Machine-learning estimates for real and hypothetical materials.

[ML-r2SCAN+rVV10] As2Ni9P4 [P3m1, #156]: bulk modulus = 173 GPa
[ML-DFT (r2SCAN)] CdK2Se4Si [Pca2_1, #29]: bulk modulus = 23 GPa